ML-r2SCAN+rVV10 predicts that Ti3H3C4O5 (P4/mmm) has an elastic shear modulus of 52 GPa. ML-r2SCAN with HSE06 band edges gives an Y antisite on the Ag site in YAgAt4 (I4/mcm) (in the growth that favours it most) (remark: further charges may be stable) an energy of defect formation with the Fermi level at the gap centre of 1.87 eV. ML-r²SCAN gives Ni2Pt5Cr (I4/mmm) a plasma frequency ωp of 4.74 eV. ML-r2SCAN with HSE06 band edges gives a Cu-for-Ga substitution in AlGaAs2 (P-4m2) (in the growth that favours it most) (remark: further charges may be stable) an energy of defect formation with the Fermi level at the gap centre of 0.81 eV. ML-r²SCAN gives PdBi2CaO6 (R3) (at 300 K) a monoisotopic lattice thermal conductivity of 2.01 W/(m K). ML-r²SCAN predicts that Na3Cd2SbO6 (Fddd) has an effective hole mass of 3.6 m0. ML-r²SCAN gives MgCu2SiTe2S2 (C2) an estimated VBM–CBM gap of 1.48 eV. ML-r²SCAN predicts that Y4SnGe2Pd (P-3m1) has an elastic shear modulus of 35.3 GPa. ML-r²SCAN gives CeKF5 (C2/c) an effective hole mass of 9.5 m0. ML-r2SCAN+rVV10 predicts that Bi2Ag3Sr(100) surface (C2/m) has a vacuum work function of 3.98 eV. ML-r2SCAN+rVV10 predicts that TiN(001) on K-ended KMgF3(001) (cubic perovskite structure) (remark: this method failed a lab check) has an interfacial work of separation of 0.31 J/m2. ML-r2SCAN+rVV10 predicts that ZnK2Br4 (P2_1/m) has an effective mass of electrons of 0.40 m0.